Crystal & Symmetry & Method & Remark & Estimated electronic band gap [eV] \\
\hline
TlAgBi2Se4 & R-3 & ML-HSE06 & - & 0.87 \\
CoRu$_{3}$Sb$_{9}$Te$_{3}$ & R3, rhombohedral & ML-HSE06 & - & 0.67 \\
NaSb$_{3}$O$_{8}$ & Immm, orthorhombic & ML-evGW0 & - & 3.54 \\
ordered ZnGeAs$_{0.5}$P$_{1.5}$ & C2, monoclinic & ML-DD-RSH-CAM with spin-orbit coupling & - & 1.76 \\
SrInOSb & Cmce, orthorhombic & ML-HSE06 & - & 0.78 \\
Cu2Re4Pb4O17 & Fd-3m & ML-HSE06 & - & 0.19 \\
Li$_{2}$Tm$_{4}$CoGeS$_{10}$ & Pc, monoclinic & ML-HSE06 & 4f levels left out & 2.63 \\
Ru2PdO6 & Pbcn & ML-HSE06 & - & 0.98 \\
Mg8Cd7SnS4Se12 & P1 & ML-DD-RSH-CAM with spin-orbit coupling & - & 2.11 \\
Mg$_{2}$Ga$_{2}$SeS$_{4}$ & R-3, rhombohedral & ML-GW (G₀W₀@r2SCAN) & - & 2.69 \\
CsNa$_{2}$TlF$_{6}$ & R3, rhombohedral & ML-GW (G₀W₀@r2SCAN) & - & 7.40 \\
NbBiBr$_{6}$ & P-1, triclinic & ML-HSE06 & - & 1.44 \\